Approximate values from a learned model (not calculations)

Q: What does ML-DFT (r2SCAN) give for Na2O (Pnma)?
A: The electronic permittivity is 2.9.

Task: estimate the ML-DFT (r2SCAN) result for LaBiO3 (Pbcm).
Answer: electronic permittivity 4.6